Mg$_{3}$WP$_{4}$ (P$\bar{1}$)
functional: ML-r2SCAN+rVV10
plasma frequency: 1.58 eV

MgRuIrSb (F$\bar{4}$3m)
functional: ML-r2SCAN, quasi-harmonic to first order
average linear CTE at 300 K (r2SCAN): 10.2 ppm/K

Fm-3m YP(100) on Pm-3m RuAl(100)
functional: ML-r2SCAN+rVV10
remark: this method failed a lab check
work of separation W$_{sep}$: 3.97 J m-2

Ta6Cr2Rh (C2/m)
functional: ML-r2SCAN meta-GGA
shear modulus: 91 GPa